Machine-learning estimates for known or invented materials (not simulated directly).

ML-r²SCAN gives RbSm<sub>3</sub>Hf<sub>4</sub>Sb<sub>2</sub>Mo<sub>2</sub>O<sub>24</sub> [P-3, trigonal] (remark: 4f levels left out) an estimated band gap of 2.78 eV.

ML-HSE06 with spin–orbit coupling gives the junction between InSb<sub>0.3125</sub>P<sub>0.6875</sub> and Ga<sub>0.375</sub>In<sub>0.625</sub>As, strained to In<sub>0.875</sub>Al<sub>0.125</sub>As (001) (remark: this method failed a lab check) an electron barrier from the first layer into the second of -0.36 eV.

an ML model of a dielectric-dependent hybrid with spin–orbit coupling gives the junction between Ag<sub>0.5</sub>K<sub>0.5</sub>TaO<sub>3</sub> and La<sub>0.5</sub>Bi<sub>0.5</sub>Sc<sub>0.5</sub>In<sub>0.5</sub>O<sub>3</sub>, strained to KTaO<sub>3</sub> (001) (remark: this method failed a lab check) a hole barrier from the first layer into the second of -0.66 eV.

ML-HSE06 with spin–orbit coupling predicts that the junction between ZnSe and GaSb<sub>0.0625</sub>As<sub>0.9375</sub>, strained to ZnSe (001) (remark: this method failed a lab check) has a hole barrier from the first layer into the second of -1.03 eV.